compound  symmetry  method  conduction-band effective mass [mₑ]
KRb3NaTlCl6  P-1  ML-r²SCAN+rVV10  1.01